{"formula": "InGaP₂ (102)", "sg": "I4̄2d", "xc": "ML-r2SCAN+rVV10", "E_vac − E_VBM [eV]": 5.5}